Estimates from a network trained on simulations for real and hypothetical materials (not first-principles results)

ML-r2SCAN predicts that La4AgZn3 (P4/mmm) has a predicted band gap of 0.00 eV.
ML-r2SCAN gives AlGaBi7Rh7O24 (R3) a predicted band gap of 1.18 eV.
ML-r²SCAN+U predicts that CrTi4O8 (Cm) has a predicted band gap of 0.39 eV.
ML-r2SCAN predicts that Ca16AlZn4Te (Immm) has a predicted band gap of 0.00 eV.